Estimates for ideal, clean interfaces

At the estimated r2SCAN+rVV10 level, a Ni₂Ge (001)/Al (111) junction shows an ideal work of separation of 3.93 J/m².
According to estimated r2SCAN+rVV10, a HfGe₂ (010)/Ho (0001) junction has an ideal work of separation of 3.21 J/m².
According to estimated r2SCAN+rVV10, Pm-3m HoHg(110) on I41/amd Sn(101) has an ideal work of separation of 1.78 J/m².
According to estimated r2SCAN+rVV10, P6/mmm AlB2(0001) on I4/mmm Pt2Si(101) has an ideal work of separation of 3.4 J/m².
According to estimated r2SCAN+rVV10, P63/mmc PtSn(10-10) on P3121 BeF2(01-11) (remark: this method failed a lab check: work of separation) has an ideal work of separation of 0.46 J/m².
At the estimated r2SCAN+rVV10 level, a Hf₂Ge (211)/MgWO₄ (010) junction (remark: this method failed a lab check: work of separation) shows an ideal work of separation of 1.35 J/m².
At the estimated r2SCAN+rVV10 level, Tl(0001) on MoO2(−101) (tugarinovite structure) (remark: this method has passed no lab check, and failed one on pairs that react) shows an ideal work of separation of 0.67 J/m².
At the estimated r2SCAN+rVV10 level, a FeAl₆ (100)/Ti (0001) junction shows an ideal work of separation of 3.65 J/m².
According to estimated r2SCAN+rVV10, a Pt (110)/CaNb₂O₄ (100) junction (remark: this method failed a lab check: work of separation) has an ideal work of separation of 2.44 J/m².
At the estimated r2SCAN+rVV10 level, Fm-3m ZrN(100) on Pmc21 InGaN2(010) [wurtzite (10-10)] (remark: this method failed a lab check: work of separation) shows an ideal work of separation of 2.12 J/m².
At the estimated r2SCAN+rVV10 level, a TiSe₂ (0001)/CaCl₂ (010) junction (remark: this method failed a lab check: work of separation) shows an ideal work of separation of 0.18 J/m².
According to estimated r2SCAN+rVV10, a ScSi (010)/FeAl₃Si₂ (001) junction has an ideal work of separation of 2.34 J/m².